Machine-learning estimates, not calculations

Crystal & Space group & Case & Functional & Result \\
\hline
ZnS & F-43m & Br migration by the interstitial mechanism, zinc-blende, charge -1 & ML-r2SCAN & migration barrier 0.65 eV \\
zinc-blende ZnSe & #216 & zinc vacancy complexed with a substitutional scandium impurity at the zinc site (V$_{\mathrm{Zn}}$–Sc$_{\mathrm{Zn}}$) & estimated HSE06 & binding energy (positive if they attract) (Fermi level at the valence band's top) 0.24 eV \\
AlAs & F-43m & C migration by the vacancy mechanism, zinc-blende, on As's site, paired with a vacancy of As, charge -2 & estimated r2SCAN & migration barrier 2.61 eV \\
BAs & F-43m & Cd migration by the interstitial mechanism, zinc-blende, charge +2 & ML-estimated r2SCAN & migration barrier 1.45 eV \\